orthorhombic Pr₂Ti₃O₈Cl₂ [Pbcn, orthorhombic] by ML-r2SCAN => mean electron mass 6.5 electron masses
hexagonal Ta₄V₂Sb [P-62m, hexagonal] by ML-r2SCAN => bulk modulus 186 GPa